Estimated by a model fitted to DFT

Fm-3m Rh(111) on C2/c Cu6Sn5(100) | ML-predicted r2SCAN+rVV10 | work of separation 3.36 J/m²
orthorhombic Co₂Si(100) with an AuCu3-type TmIn₃(100) overlayer | ML-predicted r2SCAN+rVV10 | work of separation 3.45 J/m²